Machine-learning estimates for materials that may not exist (not first-principles results)

monoclinic Sc$_5$Te$_7$ (C2/m) by ML-DFT-r2SCAN → imaginary part of the interband dielectric function at 1.25 eV 5.2
orthorhombic Ta$_2$Rh$_3$Pd$_3$ (Pmmm) by ML-DFT-r2SCAN → imaginary part of the interband dielectric function at 1.25 eV 31